Mg2Ni2Sc (P4/mbm) | ML-r2SCAN | ωp: 4.07 eV
Tm3Sc2Ni3 (Immm) | ML-r2SCAN | ωp: 3.69 eV
Ag2Br3 (C2/m) | ML-r2SCAN+rVV10 | ωp: 2.25 eV
La3Mg3Co2 (C2/m) | ML-r2SCAN, from the Fermi surface | average plasma frequency: 2.43 eV
Hf4Zr4Co3Ni (Fmmm) | ML-r2SCAN | ωp: 2.31 eV
Y12Al9Cu5Mo6 (P4/mmm) | ML-r2SCAN | ωp: 2.02 eV
Ba2UBe2As4 (C2/m) | ML-r2SCAN | ωp: 1.23 eV
Sc3RuGe2 (P4/mmm) | ML-r2SCAN | ωp: 4.30 eV
Ba4Zr2Tl3AgS7 (C2/m) | ML-r2SCAN+rVV10 | ωp: 1.55 eV
La2Co2PdP4 (P-4m2) | ML-r2SCAN | ωp: 3.17 eV
La5Sc5In2Se4S4 (R-3) | ML-r2SCAN+rVV10 | ωp: 2.32 eV
Ti5Sn2N2 (I4/mmm) | ML-r2SCAN | ωp: 2.63 eV